{"compound": "Sr2In2H20Ru3", "space_group": "P1", "method": "ML-r²SCAN", "polaronic binding energy of a conduction electron [meV]": 130}
{"compound": "HgSc2SnO6", "space_group": "#146", "method": "ML-r²SCAN", "effective d_33 along the optimum direction [pC/N]": 4}
{"compound": "ScSn2Se4", "space_group": "Cmcm", "method": "ML-r2SCAN+rVV10", "ε_2^inter(0.5 eV)": 10}
{"compound": "RbAg3Pb3Br6Cl4", "space_group": "R3", "method": "ML-r2SCAN + spin-orbit coupling", "energy separation of the spin-split conduction bands [meV]": 147}
{"compound": "Rb2LiTiAs2", "space_group": "#72", "system": "at 300 K", "method": "ML-r2SCAN+rVV10", "isochoric heat capacity Cv [MJ/(m³ K)]": 1.4}
{"compound": "Mn2ZrSi4O12", "space_group": "#2", "system": "at 300 K", "method": "ML-r2SCAN+U", "κ_L,c [W/m·K]": 2.7}
{"compound": "Ca2MgP2", "space_group": "#36", "method": "ML-r2SCAN+rVV10", "V/N [Å³/atom]": 23}
{"compound": "ordered K0.5Li0.5TaF6", "space_group": "#157", "method": "ML-r²SCAN", "hole effective mass in the ab plane [m_0]": 28}
{"compound": "ScNiRhCu", "space_group": "#47", "method": "ML-r²SCAN", "average sound velocity [km/s]": 3.2}
{"compound": "TmRhBi", "space_group": "#216", "method": "ML-r²SCAN", "F_vib(600 K) [meV atom⁻¹]": -218}
{"compound": "LiGa7O2N6", "space_group": "#10", "method": "ML-GGA-PBEsol", "Young's modulus of elasticity [GPa]": 203}
{"compound": "PtTe2Br", "space_group": "#12", "method": "ML-r2SCAN+rVV10", "R(450 nm) [%]": 50}
{"compound": "Tl9Bi2P4Br27", "space_group": "#8", "method": "ML-r2SCAN+rVV10 shifted to the HSE06 gap", "photovoltaic efficiency limit of a 0.5 μm film from direct optical transitions [%]": 6}
{"compound": "Ca4Au5Zn2", "space_group": "P2/m", "method": "ML-r²SCAN", "root-mean-square Fermi velocity [×10⁵ m/s]": 6.7}
{"compound": "Zr9Mn2V4N6", "space_group": "#190", "method": "ML-r²SCAN", "Young's modulus of elasticity [GPa]": 271}
{"compound": "NiRh2Sb6", "space_group": "#8", "method": "ML-r²SCAN", "Young's modulus of elasticity [GPa]": 147}